Surrogate-model predictions

1. wurtzite aluminum nitride (#186), iron–phosphorus defect pair (Fe_Al–P_Al): ML-HSE06 hybrid DFT binding energy of the complex (Fe_Al′ + P_Al•• -> (Fe_Al-P_Al)•, isolated defects minus complex) 1.35 eV
2. polar orthorhombic hafnium oxide (#29), nitrogen–vacancy defect pair (N_O–V_O): estimated HSE06 hybrid DFT binding energy of the complex (N_O′ + V_O• -> (N_O-V_O)×, isolated defects minus complex) 0.42 eV